Surrogate-model predictions for real and hypothetical materials:

When the InGaP2 (001)/Ru2P interface is calculated with ML-r2SCAN meta-GGA, the interface energy E_int is 0.67 J/m².
We ran ML-r2SCAN meta-GGA on the α-Ga2O3 (11-20)/Ti2Pd interface and found that its interface energy E_int is -4.13 J/m².
We ran ML-r2SCAN meta-GGA on the AlGaN2 (0001)/VSb2 interface and found that its interface energy E_int is 1.42 J/m².
We ran ML-r2SCAN meta-GGA on YB2 on CdZnTe2(110) and found that its interface energy E_int is 0.50 J/m².
When the InAs (110)/AuGa interface is calculated with ML-r2SCAN meta-GGA, the interface energy E_int is 0.54 J/m².
We ran ML-r2SCAN meta-GGA on the InP (110)/Sc5Sn3 interface and found that its interface energy E_int is -1.03 J/m².
We ran ML-r2SCAN meta-GGA on the Ge (100)/Ti2N interface and found that its interface energy E_int is 1.09 J/m².
We ran ML-r2SCAN meta-GGA on the ZnO (10-10)/ScSi interface and found that its interface energy E_int is -3.08 J/m².
When the 6H-SiC (000-1)/TiZn2 interface is calculated with ML-r2SCAN meta-GGA, the interface energy E_int is 1.18 J/m².
When the BeTe (110)/TiNi2Ga interface is calculated with ML-r2SCAN meta-GGA, the interface energy E_int is 0.75 J/m².
When Y on H-terminated diamond(110) is calculated with ML-r2SCAN meta-GGA, the interface energy E_int is 0.04 J/m².
When the InGaP2 (001)/Al interface is calculated with ML-r2SCAN meta-GGA, the interface energy E_int is 0.35 J/m².
When the GaAs (110)/Ca2N interface is calculated with ML-r2SCAN meta-GGA, the interface energy E_int is -0.40 J/m².
We ran ML-r2SCAN meta-GGA on the diamond (100)/YAu interface and found that its interface energy E_int is 3.22 J/m².
We ran ML-r2SCAN meta-GGA on the Si (110)/LaNi5 interface and found that its interface energy E_int is -1.13 J/m².
We ran ML-r2SCAN meta-GGA on the Si (100)/TiRu interface, with segregated Ca and found that its interface energy E_int is 0.79 J/m².
We ran ML-r2SCAN meta-GGA on ScPd on F-terminated diamond(110) and found that its interface energy E_int is -4.62 J/m².
When the ZnO (0001)/Mg5Ga2 interface is calculated with ML-r2SCAN meta-GGA, the interface energy E_int is -4.08 J/m².
When the InAlAs2 (110)/Sc2Pt interface is calculated with ML-r2SCAN meta-GGA, the interface energy E_int is -0.27 J/m².
When the Si (100)/TiSb interface is calculated with ML-r2SCAN meta-GGA, the interface energy E_int is 0.80 J/m².
When the 4H-SiC (0001)/TiPt3 interface is calculated with ML-r2SCAN meta-GGA, the interface energy E_int is 0.97 J/m².
We ran ML-r2SCAN meta-GGA on the 3C-SiC (100)/VPd3 interface and found that its interface energy E_int is 1.05 J/m².
When the AlGaN2 (000-1)/Mg2Au interface is calculated with ML-r2SCAN meta-GGA, the interface energy E_int is 1.17 J/m².
We ran ML-r2SCAN meta-GGA on the AlN (0001)/YSi interface and found that its interface energy E_int is 1.81 J/m².